Surrogate-model predictions

According to ML-r2SCAN+rVV10, Nb(110) bonded to diamond-structured C(111) (remark: this method failed its lab check) has an interface separation energy of 3 J m⁻².
According to ML-r2SCAN+rVV10, the TaN(10-11) [P-6m2]/CuAl2(110) interface has a work of separation per unit area of 3.3 J m⁻².
At the ML-r2SCAN+rVV10 level, the ThO2(110)/SrMoO4(001) interface shows a work of separation per unit area of 1 J m⁻².
According to ML-r2SCAN+rVV10, the Ta3S2(010)/ZnSnO3(11-20) interface (remark: this method failed a lab check: work of separation) has a work of separation per unit area of 1.3 J m⁻².
According to ML-r2SCAN+rVV10, the ZnSe(110)/AlF3(11-20) interface has a work of separation per unit area of 0.5 J m⁻².
At the ML-r2SCAN+rVV10 level, the ε-GaSe(0001)/BaTiSi3O9(0001) interface shows a work of separation per unit area of 0.3 J m⁻².
At the ML-r2SCAN+rVV10 level, R32 Ni3S2(01-12) on P42/mnm Bi2MgO6(110) (remark: this method failed a lab check: work of separation) shows a work of separation per unit area of 3.1 J m⁻².
At the ML-r2SCAN+rVV10 level, Ga(010) on V-ended V2AlC(0001) (211 MAX structure) (remark: this method has passed no lab check, and failed one on pairs that react) shows an interface separation energy of 3.6 J m⁻².
According to ML-r2SCAN+rVV10, the Sc2C(01-11)/BaB2Se6(001) interface (remark: this method failed a lab check: work of separation) has a work of separation per unit area of 2.2 J m⁻².
According to ML-r2SCAN+rVV10, the Mo(111)/La3TaO7(110) interface (remark: this method failed a lab check: work of separation) has a work of separation per unit area of 1.8 J m⁻².
According to ML-r2SCAN+rVV10, the Hf3Al3C5(0001)/LaInO3(100) interface (remark: this method failed a lab check: work of separation) has a work of separation per unit area of 3.2 J m⁻².
According to ML-r2SCAN+rVV10, the AuSn(0001)/Hf5Te4(110) interface has a work of separation per unit area of 1.4 J m⁻².
According to ML-r2SCAN+rVV10, the NbTe2(20-1)/Au(111) interface has a work of separation per unit area of 0.9 J m⁻².
At the ML-r2SCAN+rVV10 level, P-3m1 SiTe2(01-11) on P42/mnm ZnF2(100) (remark: this method failed a lab check: work of separation) shows a work of separation per unit area of 0.3 J m⁻².
At the ML-r2SCAN+rVV10 level, the ZrRu(111)/orthorhombic perovskite BaTiO3(010) interface (remark: this method failed a lab check: work of separation) shows a work of separation per unit area of 2.1 J m⁻².
At the ML-r2SCAN+rVV10 level, the MoC(10-10)/rhombohedral InSe(0001) interface (remark: this method failed a lab check: work of separation) shows a work of separation per unit area of 0.3 J m⁻².